formula & symmetry & system & functional & remark & result \\
\hline
Ag2CdGeSe4 & Pmn21 & Ag on Cd's site, in the growth that favours it most & ML-r2SCAN with HSE06 band edges & further charges may be stable & formation energy with Fermi level in mid gap 0.2 eV \\
ZrV2O7 & Pa-3 & interstitial O, in the growth that favours it most & ML-r2SCAN with HSE06 band edges & further charges may be stable & formation energy with Fermi level in mid gap 2.2 eV \\
B$_{10}$O$_9$N$_4$ & P$\bar{6}$2m & O-site vacancy (V$_\text{O}$), in the growth that favours it most & ML-r2SCAN with HSE06 band edges & further charges may be stable & formation energy with Fermi level in mid gap 2.5 eV \\
SrHfS$_3$ & Pnma & La replacing Sr (La$_\text{Sr}$), in the growth that favours it most & ML-r2SCAN with HSE06 band edges & further charges may be stable & formation energy with Fermi level in mid gap -1.0 eV \\
Y$_3$Al$_5$O$_{12}$ & Ia$\bar{3}$d & C replacing O (C$_\text{O}$), in the growth that favours it most & ML-r2SCAN with HSE06 band edges & further charges may be stable & formation energy with Fermi level in mid gap 4.3 eV \\
SrHg$_7$O$_8$ & Cm & Sr-on-Hg antisite (Sr$_\text{Hg}$), in the growth that favours it most & ML-r2SCAN with HSE06 band edges & further charges may be stable & formation energy with Fermi level in mid gap 0.6 eV \\
AgCdAlTe$_3$ & C222 & Ag-site vacancy (V$_\text{Ag}$), in the growth that favours it most & ML-r2SCAN+rVV10 with HSE06 band edges & further charges may be stable & formation energy with Fermi level in mid gap -0.1 eV \\
NbAsO$_4$ & Pna2$_1$ & N replacing O (N$_\text{O}$) & an ML model of the study of a defect (r2SCAN, against HSE06's band edges) & further charges may be stable & defect's formation energy in mid-gap, under the growth that favours it 2.8 eV \\
BaCu$_6$Ge$_2$S$_8$ & Pbcm & Br replacing S (Br$_\text{S}$), in the growth that favours it most & ML-r2SCAN with HSE06 band edges & further charges may be stable & formation energy with Fermi level in mid gap 1.2 eV \\
BaBeSe$_2$ & I$\bar{4}$2d & F replacing Se (F$_\text{Se}$), in the growth that favours it most & ML-r2SCAN with HSE06 band edges & further charges may be stable & formation energy with Fermi level in mid gap 1.0 eV \\
Cu3Ga3Te4Se2 & C2 & Mn on Cu's site, in the growth that favours it most & ML-r2SCAN+rVV10 with HSE06 band edges & further charges may be stable & formation energy with Fermi level in mid gap 0.5 eV \\
SrGaF$_5$ & P1 & F interstitial (F$_\text{i}$), in the growth that favours it most & ML-r2SCAN with HSE06 band edges & further charges may be stable & formation energy with Fermi level in mid gap 0.2 eV \\
CaAu$_2$F$_8$ & P2$_1$/c & La replacing Ca (La$_\text{Ca}$), in the growth that favours it most & ML-r2SCAN with HSE06 band edges & further charges may be stable & formation energy with Fermi level in mid gap 0.6 eV \\
Na$_7$CuTa$_4$Sb$_4$O$_{24}$ & P$\bar{4}$ & O interstitial (O$_\text{i}$), in the growth that favours it most & ML-r2SCAN with HSE06 band edges & further charges may be stable & formation energy with Fermi level in mid gap 1.9 eV \\
SiC & P63mc & Cr on Si's site, in the growth that favours it most & ML-r2SCAN with HSE06 band edges & further charges may be stable & formation energy with Fermi level in mid gap 1.9 eV \\
CuBSe$_2$ & I$\bar{4}$2d & B-site vacancy (V$_\text{B}$), in the growth that favours it most & ML-r2SCAN with HSE06 band edges & further charges may be stable & formation energy with Fermi level in mid gap -0.2 eV \\
Zn$_3$BeS$_4$ & P$\bar{4}$3m & Te replacing S (Te$_\text{S}$), in the growth that favours it most & ML-r2SCAN with HSE06 band edges & further charges may be stable & formation energy with Fermi level in mid gap 0.5 eV \\
ZnGeAsP & Cc & Zn-site vacancy (V$_\text{Zn}$) & an ML model of the study of a defect (r2SCAN, against HSE06's band edges) & further charges may be stable & defect's formation energy in mid-gap, under the growth that favours it 1.3 eV \\
ScAgSe$_2$ & P$\bar{4}$2$_1$m & Se-site vacancy (V$_\text{Se}$) & an ML model of the study of a defect (r2SCAN+rVV10, against HSE06's band edges) & further charges may be stable & defect's formation energy in mid-gap, under the growth that favours it 2.5 eV \\
terbium tantalate & Pbcn & magnesium at the terbium position & an ML model of the study of a defect (r2SCAN, against HSE06's band edges) & further charges may be stable & defect's formation energy in mid-gap, under the growth that favours it 0.6 eV \\
Rb2HfTe3 & P21/c & Al on Hf's site, in the growth that favours it most & ML-r2SCAN+rVV10 with HSE06 band edges & further charges may be stable & formation energy with Fermi level in mid gap 0.6 eV \\
K$_2$Al$_2$O(PO$_4$)$_2$ & P$\bar{1}$ & P-site vacancy (V$_\text{P}$), in the growth that favours it most & ML-r2SCAN with HSE06 band edges & further charges may be stable & formation energy with Fermi level in mid gap 6.4 eV \\
Cd2SeS & P-4m2 & N on Se's site, in the growth that favours it most & ML-r2SCAN+rVV10 with HSE06 band edges & further charges may be stable & formation energy with Fermi level in mid gap 3.0 eV \\
Ti$_2$RhIrAs$_2$ & Pm & Si replacing As (Si$_\text{As}$), in the growth that favours it most & ML-r2SCAN with HSE06 band edges & further charges may be stable & formation energy with Fermi level in mid gap -0.1 eV \\
Al$_2$O$_3$ & Ia$\bar{3}$ & Sn replacing Al (Sn$_\text{Al}$) & an ML model of the study of a defect (r2SCAN, against HSE06's band edges) & further charges may be stable & defect's formation energy in mid-gap, under the growth that favours it 1.6 eV \\
AlVO4 & I-4 & N on O's site, in the growth that favours it most & ML-r2SCAN with HSE06 band edges & further charges may be stable & formation energy with Fermi level in mid gap 4.5 eV \\
CuAlSe2 & P-4m2 & Cu on Al's site, in the growth that favours it most & ML-r2SCAN with HSE06 band edges & further charges may be stable & formation energy with Fermi level in mid gap -0.1 eV \\
LaScO$_3$ & Pnma & Mg replacing La (Mg$_\text{La}$), in the growth that favours it most & ML-r2SCAN with HSE06 band edges & further charges may be stable & formation energy with Fermi level in mid gap 0.4 eV \\
KGaCr2O8 & C2/m & Y on K's site & an ML model of the study of a defect (r2SCAN, against HSE06's band edges) & further charges may be stable & defect's formation energy in mid-gap, under the growth that favours it 1.4 eV \\
InSiAs & Imm2 & Pd at an interstitial site (Pd$_\text{i}$) & an ML model of the study of a defect (r2SCAN+rVV10, against HSE06's band edges) & further charges may be stable & defect's formation energy in mid-gap, under the growth that favours it 1.6 eV \\
Sr$_3$PdAs$_2$ & Pnma & Cu at an interstitial site (Cu$_\text{i}$) & an ML model of the study of a defect (r2SCAN+rVV10, against HSE06's band edges) & further charges may be stable & defect's formation energy in mid-gap, under the growth that favours it 1.3 eV \\
PbTiO4 & P2/c & interstitial Br, in the growth that favours it most & ML-r2SCAN with HSE06 band edges & further charges may be stable & formation energy with Fermi level in mid gap 5.8 eV \\